Learned estimates of DFT results for possibly hypothetical materials (not simulated directly)

## Bi₂GaAlO₆ (P2₁/c, No. 14)
ML-r2SCAN and HSE06 results
refractive index: 2.41

## Ti5Te6 (C2/m)
ML-r2SCAN+rVV10 results
C44: 48.2 GPa